The numbers that follow are not calculations or measurements: all are machine-learned estimates of what the specified method would give. Some random noise has been added.

Within ML-r2SCAN+rVV10, the relaxed adhesion energy (work per area to split the interface, minimized over which surface keeps the impurity) for the Rh(111)/α-cristobalite-type SiO2(111) stack with C at an areal density of 6.7 nm^-2 between the layers (remark: this method failed a lab check: a work of adhesion's change between two substrates) comes to about 0.82 J/m².
Method: ML-r2SCAN; property: interfacial work of separation (both surfaces relaxed, impurity retained by the one that binds it more strongly); structure: TiN(001) in contact with C49-type TiSi2(001) across an interface containing O at 10.5 atoms per nm² (remark: not checked against measurements); value: 0.9 J/m2.
We report the ML-r2SCAN relaxed separation work for the CoAl(110)/MgO(001) (rock salt structure) interface with Cl at an areal density of 11.4 nm^-2 (remark: not checked against measurements) as about 0.6 J/m2.
Result for an overlayer of In(101) on ZnO(10-10) (wurtzite structure) with 1.08 ML of O at the buried interface (remark: not checked against measurements), ML-r2SCAN level, work of separation (relaxed separated slabs minus the joined interface, per unit area, with the impurity on its preferred side): 1.3 J/m2.
The short answer is that the ML-r2SCAN segregation energy (final minus initial energy as the dopant leaves the semiconductor interior for the best interface site) for a single Mn interstitial at the Y3Si5/SiGe(001) interface (remark: an idealized interface) is -2.3 eV.
For θ-Al2O3 with W occupying one Al site sitting right next to a single Sc interstitial, ML-HSE06 gives the pair binding energy (neutral charge states, negative if unbound) as 0.8 eV.
With the ML-HSE06 functional, the defect-pair binding energy (all species neutral, positive for attraction) for a single Be atom replacing Si and interstitial Pt in adjacent positions in the 3C-SiC lattice works out to 5.5 eV.
Question: For an extra Ag atom between lattice sites in the first coordination shell of an interstitial Pt atom in Si (Fd-3m), what is the binding energy (separated minus paired, all defects neutral) in ML-HSE06? Answer: 0.81 eV.
In the ML-HSE06 description of an extra S atom between lattice sites in the first coordination shell of a single Zr atom replacing Cu in cuprite Cu2O, the pair binding strength (energy by which the neutral pair lies below its separate neutral constituents) is about 3.5 eV.
